None of the values below was calculated or measured; each is a machine-learned estimate of what the named method would yield. Some random noise has been added.

Our ML-estimated HSE06 estimate of the stepwise interstitial binding energy for the Mn_i defect attached to a vacant site bordered by two Ge in substitutional positions in diamond cubic Si (Fd-3m) (remark: all defects neutral) is 3.4 eV.
Turning to Cr on Si's site next to Ta on Si's site in zinc-blende SiGe (F-43m, an ordered alloy), the ML-estimated HSE06 binding energy (positive means attraction) for neutral defects amounts to 1.4 eV.
Evaluating the interfacial segregation energy for an extra Au atom between lattice sites at the buried interface of Zr2Ag-covered Ge(001) (remark: an idealized interface) with ML-estimated r2SCAN gives -2.9 eV.
Question: For the In(101)/La-terminated La2SiO5(010) (X1 oxyorthosilicate structure) junction incorporating Si at 1/4 monolayer coverage (remark: this method failed a lab check: a work of adhesion's change between two substrates), what is the film-substrate work of separation (including relaxation, with the impurity remaining on the surface where it is more stable) in ML-estimated r²SCAN+rVV10? Answer: 1.0 J m⁻².
ML-estimated r2SCAN relaxed adhesion energy (work per area to split the interface, minimized over which surface keeps the impurity) for Sb(0001) on LaOBr(001) (matlockite structure) with 2.9 atoms of O per square nanometre where the two meet (remark: not checked against measurements): about 0.0 J m⁻².
[ML-estimated r2SCAN] The interfacial segregation energy for the ZrOs (relaxed from COD 1523503)/Si(001) interface with substitutional Ga on the Si site (remark: an idealized interface) is -1.2 eV.
The ML-estimated HSE06 prediction for the binding energy E_b (positive = bound) for neutral defects of a nearest-neighbor Li_i–Sc_Si pair in zincblende SiGe (F-43m, #216, ordered alloy) is 1.4 eV.
For the Ag(111)/TaN(10-11) (ε-TaN structure) interface with Ti at a dose of 1.1e15 cm^-2 (remark: this method has passed no lab check, and failed one on pairs that react), the work of separation (relaxed, with the impurity staying on whichever surface gives the lower energy) at the ML-estimated r²SCAN+rVV10 level of theory is about 3.26 J m⁻².
The entry for the Au(001)/MgGa2O4(001) (spinel structure) boundary decorated with S at 1.12 monolayer coverage (remark: this method failed a lab check: a work of adhesion's change between two substrates) records the ML-estimated r²SCAN+rVV10 impurity-modified work of separation as 0.5 J m⁻².
The entry for Ni3Ge on Si(110) with an extra Li atom between lattice sites at the interface (remark: an idealized interface) records the ML-estimated r2SCAN bulk-to-interface transfer energy (dopant energy at the best interface site minus that in the semiconductor) as -0.7 eV.
